Formula & Space group & Method & Vibrational free energy F_vib at T = 100 K [meV atom⁻¹] \\
\hline
NaSbF6 & R3m & ML-r²SCAN & 49.0 \\